Output of a DFT surrogate for real and hypothetical materials (not simulated directly)

ML-r²SCAN+D3 gives Ga₄Si₁₉S₇₇ glass (at.%) (remark: a learned potential made the glass) an E_form of -0.4 eV atom⁻¹.